compound, functional, valence offset (film less substrate) [eV]
MoO3 (100)/Ge (100) interface, ML-r2SCAN+rVV10 with HSE06 band edges, -2.9
Si (110)/La2Pd2O5 (100) interface, ML-r2SCAN+rVV10 with HSE06 band edges, 1.7
"AlGaN2 (010) [wurtzite (10-10)]/CdP2 (100) interface, fit 2", ML-r2SCAN+rVV10 with HSE06 band edges, -1.4
P41212 TeO2(100) on P63mc InN(11-20), ML-r2SCAN+rVV10 with HSE06 band edges, -0.8
HfS3 (001)/LaInO3 (100) interface, ML-r2SCAN+rVV10 with HSE06 band edges, 0.0
FeSe2 (101)/WSe2 (0001) interface, ML-r2SCAN+rVV10 with HSE06 band edges, -0.4
"YSF (0001)/MoSe2 (0001) interface, fit 2", ML-r2SCAN+rVV10 with HSE06 band edges, -1.3
orthorhombic BaTiO3 (010)/TeO2 (101) interface, ML-r2SCAN+rVV10 with HSE06 band edges, -0.3